These calculated values have been blurred a little, so none is exact

rutile TiO2 (space group P42/mnm), Mg on Ti's site by approximate HSE06 (remark: sensitive to the host's soft mode) → E(0/−2) - E_VBM 0.25 eV
sapphire (Al2O3), Hf–H defect pair (Hf_Al–H_i) by approximate HSE06 → E_bind for neutral defects (isolated defects minus complex) 3.93 eV
hexagonal GaN, As–Cd defect pair (As_N–Cd_Ga) by approximate HSE06 (remark: As_N–Cd_Ga(+3) can rearrange into a lower defect; As_N–Cd_Ga can rearrange into a lower defect) → E(+3/+1) - E_VBM 0.43 eV
ferroelectric orthorhombic HfO2, Sc–vacancy defect pair (Sc_Hf–V_O) by approximate HSE06 → E_bind for (Sc_Hf-V_O)^-3 formed from Sc_Hf^-1 + V_O^-2 (isolated defects minus complex) -0.79 eV
w-AlN, Ca–Ga defect pair (Ca_Al–Ga_Al) by approximate HSE06 → E_bind for (Ca_Al-Ga_Al)^-1 formed from Ca_Al^-1 + Ga_Al^0 (isolated defects minus complex) -0.18 eV
monoclinic ZrO2 (space group P2_1/c, No. 14), La–N defect pair (La_Zr–N_O) by approximate HSE06 (remark: the host may rearrange around La_Zr–N_O(+5); La_Zr–N_O(+5) may not be converged) → E_bind for (La_Zr-N_O)^+5 formed from La_Zr^0 + N_O^+5 (isolated defects minus complex) 1.67 eV
4H-SiC, Mg–C defect pair (Mg_Si–C_i) by approximate HSE06 (remark: Mg_Si–C_i can rearrange into a lower defect) → E_bind for n-type limit, E_F = E_c (isolated defects minus complex) -0.08 eV
tetragonal SrTiO3 (space group I4/mcm), Al on Ti's site next to Nb on Ti's site by approximate HSE06 (remark: sensitive to the host's soft mode; the perfect host can distort, which the reference lacks) → E_bind for E_F = E_v + E_g/2 (isolated defects minus complex) -0.14 eV
HfZrO4 (space group Pc, No. 7), Sc–H defect pair (Sc_Hf–H_i), ordered alloy by approximate HSE06 → E_bind for neutral defects (isolated defects minus complex) 4.82 eV
C (space group Fd-3m), S on C's site next to Si on C's site by approximate HSE06 → E_bind for (S_C-Si_C)^-1 formed from S_C^-1 + Si_C^0 (isolated defects minus complex) 0.17 eV
bixbyite Sc2O3, V_Sc-mediated Al_Sc diffusion, q = -3 by approximate HSE06 → 3D migration energy barrier E_m 1.93 eV
β-Ga2O3, V_O-mediated S_O diffusion, q = +2 by approximate HSE06 → migration barrier along [0 1 0] 2.02 eV
wurtzite ZnO, Sn dopant on a Zn site by approximate HSE06 (remark: at or just beyond a band edge in HSE06) → E(+1/0) - E_VBM 2.33 eV
rutile GeO2, Ni interstitial migration, q = +2, unpaired electrons: 2 by approximate r2SCAN (remark: By the program's test, r2SCAN's top is a crossing of two electronic states, and not a smooth saddle) → migration barrier along [0 0 1] 0.98 eV
diamond cubic Si (space group Fd-3m, No. 227), Se–Cl defect pair (Se_Si–Cl_i) by approximate HSE06 → E_bind for neutral defects (isolated defects minus complex) 1.59 eV
HfSiO4 (space group I41/amd), F on O's site next to a vacancy of Hf by approximate HSE06 (remark: the host may rearrange around F_O–v_Hf(+1)) → E_bind for (F_O-V_Hf)^+1 formed from F_O^+1 + V_Hf^0 (isolated defects minus complex) 1.3 eV